Calculated results with some random noise added

crystal, system, method, remark, result
monoclinic HfO₂, "Mgᵢ diffusion, q=+2", approximate r²SCAN, -, E_m in the (1̄ 0 2) plane 3.15 eV
hexagonal GaN, H-vacancy pair (Hᵢ–V(N)), approximate HSE, the atom fills the vacancy, (2+/0) charge transition level above the VBM 1.94 eV
4H-SiC, vacancy-Cl pair (V(Si)–Cl(C)), approximate HSE, v_Si can rearrange into a lower defect, association energy for Cl(C)•• + V(Si)′ ⇌ (Cl(C)-V(Si))• (isolated defects minus complex) 5.6 eV